Approximate values from a learned model for materials that may not exist:

Calculations on Rb3IrO5 [Cmcm] with ML-r²SCAN yield a static dielectric constant κ of 9.0.
Calculations on Mo<sub>3</sub>OsS<sub>4</sub>Se<sub>4</sub> [P3m1, trigonal] with ML-r2SCAN and r2SCAN+rVV10 yield a static dielectric constant κ of 12.7.
Calculations on Be<sub>2</sub>GeN<sub>4</sub>Si [I-4, tetragonal] with ML-r²SCAN yield a static dielectric constant κ of 8.6.
With ML-r2SCAN and r2SCAN+rVV10, we obtain for AsCdGaS [R3m, rhombohedral] a static dielectric constant κ of 11.3.
Calculations on CuSbSe<sub>3</sub>Sr [P2<sub>1</sub>/m, monoclinic] with ML-r2SCAN and r2SCAN+rVV10 yield a static dielectric constant κ of 50.0.
With ML-r2SCANh, we obtain for K<sub>3</sub>LiNp<sub>2</sub>Te<sub>6</sub> [C2/m, monoclinic] a static dielectric constant κ of 12.2.
Calculations on AgNbO<sub>6</sub>Te [P-31c, trigonal] with ML-r²SCAN yield a static dielectric constant κ of 15.4.
Calculations on Bi<sub>2</sub>O<sub>8</sub>Pd<sub>2</sub>Sr<sub>7</sub> [Cmcm, orthorhombic] with ML-r2SCANh yield a static dielectric constant κ of 17.5.